Estimates for ideal, clean interfaces

Zr₃AlN(001) covered by YbIn(110) by estimated r2SCAN+rVV10 -> interface separation energy 2.24 J/m^2